Estimates for ideal, clean interfaces

AlB2-type YbSi₂(112̄1)/body-centered cubic Nb(110); surrogate r²SCAN+rVV10; ideal work of separation (W_sep) 3.44 J m-2
cubic Sc₃InN(110)/cubic LuPd(100); surrogate r²SCAN+rVV10; ideal work of separation (W_sep) 2.48 J m-2
Pn-3m Ag2O(100) on P-4m2 HgCdTe2(001) [zincblende (100)]; surrogate r²SCAN+rVV10; ideal work of separation (W_sep) 1.14 J m-2
hexagonal LaSeF(0001)/rhombohedral Ga₂O₃(0001); surrogate r²SCAN+rVV10; ideal work of separation (W_sep) 1.56 J m-2
cubic RbCl(100)/cubic SrTe(100); surrogate r²SCAN+rVV10; ideal work of separation (W_sep) 0.53 J m-2
hexagonal Ru(0001)/orthorhombic IrGe(011); surrogate r²SCAN+rVV10; ideal work of separation (W_sep) 3.74 J m-2
face-centered cubic Pt(110)/cubic SrF₂(110); surrogate r²SCAN+rVV10 (remark: this method failed a lab check: work of separation); ideal work of separation (W_sep) 1.19 J m-2
tetragonal AgLaOS(001)/cubic CdTe(100); surrogate r²SCAN+rVV10; ideal work of separation (W_sep) 0.97 J m-2